{"compound": "K2MgO4Pb", "space_group": "P2/m, #10", "method": "ML-DFT (r2SCAN)", "vibrational free energy (600 K) [meV/atom]": -82}
{"compound": "As2MnO2Sr2Zn2", "space_group": "I4/mmm, #139", "method": "ML-DFT (r2SCAN)", "universal anisotropy index": 0.5}
{"compound": "Al6AuCu5", "space_group": "Immm, #71", "method": "ML-DFT (r2SCAN)", "states at the Fermi level [per eV per atom]": 0.21}
{"compound": "Al4CdIrO8", "space_group": "P3m1, #156", "system": "300 K", "method": "ML-DFT (r2SCAN)", "median speed (heat carriers) [km/s]": 3.5}
{"compound": "La4OSiZn", "space_group": "Cmcm, #63", "method": "ML-DFT (r2SCAN)", "width of hyperbolic range [eV]": 0.00}
{"compound": "NbO4Sc", "space_group": "P2/c, #13", "method": "ML-r2SCAN+rVV10", "density [g/cm³]": 4.9}
{"compound": "AuGa4W5", "space_group": "P4/m, #83", "method": "ML-DFT (r2SCAN)", "resistivity times mean free path [×10⁻¹⁶ Ω m²]": 19}
{"compound": "Cu2MoS3", "space_group": "Cmc21", "system": "at 300 K", "method": "ML-DFT (r2SCAN)", "four phonon percent of heat carrying phonons scattering": 12}
{"compound": "In2S4Sr", "space_group": "Fddd, #70", "system": "substitutional Sn impurity at the In site (Sn(In))", "method": "ML-hybrid DFT (HSE06)", "remark": "further charges may be stable", "transition level below conduction band (+1/0) [eV]": 0.8}
{"compound": "MgPt3Si", "space_group": "Cm, #8", "method": "ML-DFT (r2SCAN)", "sunlight absorbed by an opaque piece [%]": 39}
{"compound": "CoMgO6Pu", "space_group": "P-31c, #163", "method": "ML-DFT (r2SCAN)", "density [g/cm³]": 7.0}
{"compound": "Cu5Zr", "space_group": "P4/mmm", "method": "ML-DFT (r2SCAN)", "Debye temperature [K]": 294}
{"compound": "GeIrMnTi", "space_group": "F-43m, #216", "method": "ML-r2SCAN+rVV10", "predicted gap slope with log volume [eV]": 0.3}
{"compound": "Ba5F22Zr3", "space_group": "P21212, #18", "method": "ML-DFT (r2SCAN)", "largest shear d [pC/N]": 3.3}
{"compound": "Co3K8O8", "space_group": "C2/m, #12", "method": "ML-r2SCAN+U", "magnetisation [T]": 0.06}
{"compound": "F5NiTl", "space_group": "P21/c, #14", "method": "ML-r2SCAN+U", "magnon bandwidth [meV]": 8}